Q: What does ML-r2SCAN+rVV10 with HSE06 band edges give for Ba3P2O8(0001) (R-3m) covered by BiFeO3(11-20) (R3c)?
A: The VBO (BiFeO3 relative to Ba3P2O8) is 0.17 eV.

Q: What does ML-r2SCAN+rVV10 with HSE06 band edges give for MgGeP2(001) (I-42d) covered by MoTe2(0001) (P6_3/mmc)?
A: The VBO (MoTe2 relative to MgGeP2) is 0.25 eV.

Task: estimate the ML-r2SCAN+rVV10 with HSE06 band edges result for Cu2GeSe3(010) (Cc) covered by RbF(100) (Fm-3m).
Answer: VBO (RbF relative to Cu2GeSe3) -3.26 eV

Task: estimate the ML-r2SCAN+rVV10 with HSE06 band edges result for YCuS2(100) (Pnma) covered by TlBiS2(01-12) (R-3m).
Answer: VBO (TlBiS2 relative to YCuS2) 0.51 eV